Properties predicted by machine learning for possibly hypothetical materials (not first-principles results)

We ran ML-HSE on a Sn(In) center in Cs₂K₂ZnIn₂As₄ [Pccm, no. 49] (remark: further charges may be stable) and found that its ε(+/0) − Ev is 1.19 eV.
We ran ML-r²SCAN on LaInSb₂ [Pnma, no. 62] and found that its formation energy from the elements is -0.80 eV atom⁻¹.
We ran ML-r2SCAN+rVV10 with HSE06 band edges on orthorhombic TcP₃(100) grown on cubic AlAs(110) and found that its valence band offset (TcP₃ relative to AlAs) is 0.29 eV.
We ran ML-r2SCAN+rVV10 on the YAg₂InSe₄ (010) surface [I222, no. 23] and found that its E_surf is 0.38 J/m².
When cubic In₂O₃(100) grown on rhombohedral Ga₂O₃(0001), coincidence cell 2 is calculated with ML-r2SCAN+rVV10 with HSE06 band edges, the valence band offset (In₂O₃ relative to Ga₂O₃) is 0.19 eV.
We ran ML-r²SCAN on PrMg₂Os₉ [R3̄m, no. 166] and found that its rigidity modulus is 57 GPa.
We ran ML-HSE on K4Ge2Te3Se3O24 [P-42m] and found that its predicted bandgap is 3.45 eV.
When Zr₀.₉₂Hf₀.₀₈O₁.₁₉N₀.₅₄ glass is calculated with ML-r2SCAN+rVV10 (remark: a learned potential made the glass), the gravimetric density is 5.94 g/cm^3.
When a dilute Mo solute in Ta [Im-3m] is calculated with ML-r²SCAN, the solution energy relative to the elemental solute is -0.34 eV.
When Ta₂O₅-La₂O₃-Al₂O₃ glass (29 mol% La₂O₃ and 17 mol% Al₂O₃, balance Ta₂O₅) is calculated with ML-r²SCAN (remark: a learned potential made the glass), the DC dielectric constant is 18.4.
We ran ML-r2SCAN with HSE06 band edges on a Hᵢ center in Cu₂InBSe₄ [I4̄, no. 82] (in the growth regime where the defect forms most readily) (remark: further charges may be stable) and found that its formation energy (EF = Eg/2) is 1.68 eV.
When Cd₂Al₂Te₅ [C2, no. 5] is calculated with ML-r2SCAN+rVV10, the electron band mass is 0.218 m₀.